Crystal; Symmetry; Method; max. plasma freq. [eV]
La3RuAu2; Cmmm; ML-DFT-r2SCAN; 4.19